| compound | method | remark | tensile modulus [GPa] |
|---|---|---|---|
| glassy Bi30Ge25Sc45 | ML-r2SCAN+rVV10 | a learned potential made the glass | 58 |